Rough figures, taken from calculations and perturbed at random

crystal & space group & system & method & remark & result \\
\hline
zinc-blende GaAs & F-43m & gallium on the arsenic site paired with a substitutional indium impurity at the gallium site & approximate DFT-HSE06 & - & binding energy (Ga_As^0 + In_Ga^0 → (Ga_As–In_Ga)^0, isolated defects minus complex) 0.28 eV \\
wurtzite GaN & P63mc & Mn on Ga's site next to O on N's site & approximate DFT-HSE06 & - & (+2/+1) CTL above the VBM 0.48 eV \\
NiSi2 & Fm-3m & Ru migration by the vacancy mechanism, fluorite-type, on Ni's site, paired with a vacancy of Ni & approximate DFT-r2SCAN & The final single points moved r2SCAN's barrier by +0.33 eV, so it depends on the k-points, or on which electronic state a run finds; In r2SCAN the search met a form with two or more host atoms on other elements' sites, 2.3 eV under the path's top; The r2SCAN search in 96 sites also met a path whose top is at only about 3.0 eV & ΔE_m for 3D migration 4.13 eV \\
zircon-type ZrSiO4 & - & substitutional nitrogen impurity at the oxygen site paired with a vacant oxygen site & approximate DFT-HSE06 & - & binding energy (N_O^+1 + Va_O^+2 → (N_O–Va_O)^+3, isolated defects minus complex) -0.44 eV \\
quartz-type GeO2 & - & substitutional fluorine impurity at the oxygen site paired with a substitutional fluorine impurity at the oxygen site & approximate DFT-HSE06 & - & binding energy (Fermi level at the conduction band minimum, isolated defects minus complex) -0.6 eV \\
monoclinic ZrO2 & P21/c & substitutional germanium impurity at the zirconium site paired with interstitial oxygen & approximate DFT-HSE06 & - & (+2/+1) CTL above the VBM 0.23 eV \\
alpha-Al2O3 & R-3c & substitutional carbon impurity at the aluminum site paired with a substitutional silicon impurity at the aluminum site & approximate DFT-HSE06 & - & binding energy (C_Al^0 + Si_Al^+1 → (C_Al–Si_Al)^+1, isolated defects minus complex) 0.97 eV \\
2H-WSe2 & - & substitutional chlorine impurity at the selenium site paired with a substitutional chlorine impurity at the selenium site & approximate DFT-HSE06 & Cl_Se–Cl_Se(+2) has its parts in two layers & (+2/0) CTL above the VBM 0.88 eV \\
β-Si3N4 & P63/m & C on N's site next to Si on N's site & approximate DFT-HSE06 & - & binding energy (neutral defects, isolated defects minus complex) 4.34 eV \\
4H-SiC & - & substitutional phosphorus impurity at the silicon site paired with a substitutional scandium impurity at the silicon site & approximate DFT-HSE06 & - & binding energy (P_Si^+1 + Sc_Si^0 → (P_Si–Sc_Si)^+1, isolated defects minus complex) 0.38 eV \\
monoclinic HfO2 & P21/c & substitutional nitrogen impurity at the oxygen site paired with a substitutional scandium impurity at the hafnium site & approximate DFT-HSE06 & N_O–Sc_Hf(+3) has rearranged away from the named sites & binding energy (N_O^+4 + Sc_Hf^-1 → (N_O–Sc_Hf)^+3, isolated defects minus complex) 1.46 eV \\
HfSiO4 & I41/amd & substitutional fluorine impurity at the oxygen site paired with a vacant oxygen site & approximate DFT-HSE06 & - & binding energy (F_O^+1 + Va_O^+2 → (F_O–Va_O)^+3, isolated defects minus complex) 0.54 eV \\
Ni & Fm-3m & Al migration by the vacancy mechanism, fcc, on Ni's site, paired with a vacancy of Ni & approximate DFT-r2SCAN & - & ΔE_m for 3D migration 2.04 eV \\
hexagonal La2O3 & P-3m1 & substitutional aluminum impurity at the lanthanum site paired with a substitutional aluminum impurity at the lanthanum site & approximate DFT-HSE06 & - & binding energy (neutral defects, isolated defects minus complex) 0.44 eV \\
beta-Ga2O3 & - & substitutional beryllium impurity at the gallium site & approximate DFT-HSE06 & - & (0/-1) CTL below the CBM 2.79 eV \\
zincite (ZnO) & - & substitutional silver impurity at the zinc site paired with a vacant zinc site & approximate DFT-HSE06 & - & binding energy (Fermi level in the middle of the gap, isolated defects minus complex) 0.14 eV \\